bilayer Nb2PdSe6 / ML-r²SCAN+rVV10 (remark: this method failed a lab check) / work of separation: 0.355 J/m2
bilayer BiAsO3 / ML-r²SCAN+rVV10 (remark: this method failed a lab check) / work of separation: 0.372 J/m2
bilayer VPSe4 / ML-r²SCAN+rVV10 (remark: this method failed a lab check) / work of separation: 0.268 J/m2
stack of two NaB(OH)₄ monolayers / ML-r²SCAN+rVV10 (remark: this method failed a lab check) / work of separation: 0.563 J/m2
stack of two LiAlP₂S₆ monolayers / ML-r²SCAN+rVV10 (remark: this method failed a lab check) / work of separation: 0.230 J/m2
stack of two PbTe₂Br₂ monolayers / ML-r²SCAN+rVV10 (remark: this method failed a lab check) / work of separation: 0.246 J/m2
stack of two NbMoSe₄ monolayers / ML-r²SCAN+rVV10 (remark: this method failed a lab check) / work of separation: 0.373 J/m2
stack of two CoOI monolayers / ML-r²SCAN+rVV10 (remark: this method failed a lab check) / work of separation: 0.282 J/m2
stack of two ZrTeS monolayers / ML-r²SCAN+rVV10 (remark: this method failed a lab check) / work of separation: 0.283 J/m2
stack of two TaMnTe₃ monolayers / ML-r²SCAN+rVV10 (remark: this method failed a lab check) / work of separation: 0.327 J/m2
stack of two MnAs₂Te₄ monolayers / ML-r²SCAN+rVV10 (remark: this method failed a lab check) / work of separation: 0.332 J/m2
bilayer CaCl2O4 / ML-r²SCAN+rVV10 (remark: this method failed a lab check) / work of separation: 0.309 J/m2
stack of two YCuOs monolayers / ML-r²SCAN+rVV10 (remark: this method failed a lab check) / work of separation: 0.404 J/m2
stack of two TaMn₂Te₃ monolayers / ML-r²SCAN+rVV10 (remark: this method failed a lab check) / work of separation: 0.333 J/m2
bilayer TaPd2Te2 / ML-r²SCAN+rVV10 (remark: this method failed a lab check) / work of separation: 0.374 J/m2
stack of two CoTe monolayers / ML-r²SCAN+rVV10 (remark: this method failed a lab check) / work of separation: 0.368 J/m2
stack of two FeTiS₃ monolayers / ML-r²SCAN+rVV10 (remark: this method failed a lab check) / work of separation: 0.353 J/m2
stack of two As₂O₅ monolayers / ML-r²SCAN+rVV10 (remark: this method failed a lab check) / work of separation: 0.433 J/m2
stack of two PdSeS monolayers / ML-r²SCAN+rVV10 (remark: this method failed a lab check) / work of separation: 0.413 J/m2
stack of two NbNi₂Te₃ monolayers / ML-r²SCAN+rVV10 (remark: this method failed a lab check) / work of separation: 0.357 J/m2
stack of two Ca₃Cu₂O₄I₂ monolayers / ML-r²SCAN+rVV10 (remark: this method failed a lab check) / work of separation: 0.284 J/m2
stack of two AgP monolayers / ML-r²SCAN+rVV10 (remark: this method failed a lab check) / work of separation: 0.406 J/m2
bilayer Mg(OH)2 / ML-r²SCAN+rVV10 (remark: this method failed a lab check) / work of separation: 0.553 J/m2
bilayer In2S5 / ML-r²SCAN+rVV10 (remark: this method failed a lab check) / work of separation: 0.380 J/m2
stack of two FeI₂ monolayers / ML-r²SCAN+rVV10 (remark: this method failed a lab check) / work of separation: 0.216 J/m2
stack of two NaVBr₆ monolayers / ML-r²SCAN+rVV10 (remark: this method failed a lab check) / work of separation: 0.245 J/m2
stack of two TiNbS₄ monolayers / ML-r²SCAN+rVV10 (remark: this method failed a lab check) / work of separation: 0.349 J/m2
stack of two PdTeCl₂ monolayers / ML-r²SCAN+rVV10 (remark: this method failed a lab check) / work of separation: 0.301 J/m2
stack of two Pd₂SbTe₃ monolayers / ML-r²SCAN+rVV10 (remark: this method failed a lab check) / work of separation: 0.622 J/m2
bilayer HfI2 / ML-r²SCAN+rVV10 (remark: this method failed a lab check) / work of separation: 0.257 J/m2
stack of two NbCoS₂ monolayers / ML-r²SCAN+rVV10 (remark: this method failed a lab check) / work of separation: 0.389 J/m2
bilayer TaNi2Se3 / ML-r²SCAN+rVV10 (remark: this method failed a lab check) / work of separation: 0.343 J/m2